crystal  functional  remark  Young's modulus [GPa]
Ni88Co8Na4 metallic glass  ML-DFT-r2SCAN  a learned potential made the glass; the modulus is about 15% above a fully relaxed glass's  121